Estimates, from a fitted model

For each compound: ML-estimated Debye temperature θ_D [K]; ML-estimated bulk modulus [GPa]; ML-estimated thermal conductivity λ [W/m·K]
AlS2, 390 45.5 4.66
Y0.33O0.67, 500 165 7.2
K0.95Ni1.59Pt0.27Se2, 190 33.7 1.88
Zn2K3SbO6 (C2/m, monoclinic), 390 83 1.98
Fe2CaSb2, 220 56 2.46
PtYbC2 (Cm, monoclinic), 280 147 7.4
Sc2In8Co, 230 71 36.5
LaFePO0.98F0.02, 360 98 3.81
ZnMn2Sb2, 230 43.0 3.21
B3Ga, 740 150 33.4
Ta0.9Se0.1, 250 193 6.9
Mn2Dy4As5, 270 76 2.10
Fe0.6Os0.4, 460 275 44.0
Rb3SiTe3, 130 13.8 0.64
Sn5Se4, 190 35.0 0.98
RhSbAs, 370 135 10.7